Predictions of a model fitted to DFT for possibly hypothetical materials

| compound | symmetry | system | functional | remark | result |
|---|---|---|---|---|---|
| TiO2 | Pbca, orthorhombic | Cl incorporated on the O sublattice | ML-HSE | further charges may be stable | (1+/0) defect level above the top of the valence band 3.8 eV |
| InIr | Pm-3m | (110) surface | ML-r²SCAN | - | E_vac − EF 4.8 eV |
| Th8H14C10SN2 | C2/c, monoclinic | - | ML-r2SCAN+rVV10 | - | estimated VBM–CBM gap 1.4 eV |
| Na2AgPS4 | I-4, tetragonal | (001) slab, from the bulk band edges | ML-r²SCAN | - | VBM depth below vacuum 5.7 eV |
| a-Si-W-O (cation ratio Si:W = 90:10) | - | - | ML-r2SCAN+rVV10 | a learned potential made the glass | formation energy relative to the pure elements -2.9 eV atom⁻¹ |
| RbNa2CdBiO | Cmcm, orthorhombic | (001) slab | ML-r2SCAN+rVV10 | - | E_vac − EF 2.5 eV |
| 1L-phosphorene on a Ru (0001) electrode | - | - | ML-r2SCAN+rVV10 with HSE06 band edges | this method failed a lab check | electron Schottky barrier 0.5 eV |
| AgCaBO3 | C2/m | at 300 K | ML-r²SCAN | - | isotopically pure lattice thermal conductivity 2.5 W/m-K |
| MoIr on a GaN (10-10) substrate | - | - | ML-r2SCAN with HSE06 band edges | this method failed a lab check | electron Schottky barrier 1.1 eV |
| (MgO)0.851(B2O3)0.149 glass | - | - | ML-r2SCAN+rVV10 | a learned potential made the glass | gravimetric density 2.8 g/cm^3 |
| interface of β-(AlxGa1−x)2O3 (x = 0.375) with β-Al0.5In0.25Ga1.25O3 on a (−201) β-Al0.5Ga1.5O3 substrate | - | - | an ML model of a dielectric-dependent hybrid with spin–orbit coupling | this method failed a lab check | barrier height for electrons going from the first layer to the second layer -0.4 eV |
| 1L-SnSe2 on an Ir (111) electrode | - | - | ML-r2SCAN+rVV10 with HSE06 band edges | this method failed a lab check | electron Schottky barrier 0.1 eV |
| P4/nmm BiOCl(001) on P-3m1 Sm2O2Se(01-11) | - | - | ML-r2SCAN+rVV10 with HSE06 band edges | 4f levels left out | barrier height for holes going from the film to the substrate -3.1 eV |
| P4/mbm Hf3Si2(110) on I4/mmm Ca4As2O(001) | - | - | ML-r2SCAN+rVV10 with HSE06 band edges | this method failed a lab check | electron Schottky barrier 0.2 eV |
| a-Ga0.9Pr0.1O1.5 on top of GaN | - | - | ML-r2SCAN with hybrid band edges | a learned potential made the glass; this method failed a lab check; 4f levels left out | CBO (insulator minus the semiconductor) 0.6 eV |
| P4/mmm Sr2Nb5O9(001) on Pnma HfSi(210), fit 3 | - | - | ML-r2SCAN+rVV10 | this method failed a lab check | W_sep 1.5 J/m2 |
| BaGa4N5H | Pnma, orthorhombic | - | ML-GGA-PBEsol | - | estimated VBM–CBM gap 1.7 eV |
| Y2Mn3Nb3Si5C2 | C2/m, monoclinic | - | ML-r²SCAN | - | room-temperature resistivity 96 μΩ·cm |
| NaYMgMoO6 | Pc, monoclinic | - | ML-r²SCAN | without LO-TO splitting | highest-frequency Γ mode without LO–TO splitting 818 cm^-1 |
| LiIrCdH6 | F-43m, cubic | (210) slab | ML-r²SCAN | - | surface energy 0.5 J/m2 |
| LiAcOCl2 | P4/nmm, tetragonal | - | ML-r2SCAN+rVV10 | - | CBM effective mass 0.6 m_0 |
| BaTiO3 | C2221 | Ta on Ti's site, in the growth that favours it most | ML-r2SCAN with HSE06 band edges | further charges may be stable | E_form (EF at midgap) -1.4 eV |
| TlAlS2 | P63/mmc, hexagonal | - | ML-r²SCAN | - | bulk modulus B0 60 GPa |
| (HfO2)0.92(CaO)0.08 glass | - | - | ML-r2SCAN+rVV10 | a learned potential made the glass | gravimetric density 9.0 g/cm^3 |
| AuZn2SbSe4 | I-42m, tetragonal | - | ML-r2SCAN+rVV10 | - | enthalpy of formation -0.4 eV atom⁻¹ |
| Na3ZnAsCl5 | P-1 | interstitial H | an ML model of the study of a defect (r2SCAN, against HSE06's band edges) | further charges may be stable | defect formation energy at mid-gap under the most favorable growth conditions 1.5 eV |
| (Ta2O5)0.94(Sc2O3)0.06 glass | - | - | ML-r2SCAN+rVV10 | a learned potential made the glass | Young's modulus 92 GPa |
| Sr6ZnGa8 | R-3, rhombohedral | - | ML-r²SCAN | - | ωp 2.5 eV |
| 1L-PdS2 on a ZrSiS electrode | - | - | ML-r2SCAN+rVV10 with HSE06 band edges | this method failed a lab check | electron Schottky barrier 0.8 eV |
| Sm2FeGe4 | P1, triclinic | - | ML-r²SCAN | - | enthalpy of formation -0.6 eV atom⁻¹ |
| CoHf3 | Pm-3m, cubic | Hf vacancy diffusion, path: the easiest | ML-r2SCAN on a learned potential's paths | - | barrier height for migration 0.7 eV |
| Si76N17H7 glass (at.%, 2.447 g/cc) | - | - | ML-r²SCAN | a learned potential made the glass | total dielectric constant (electronic + ionic) 16 |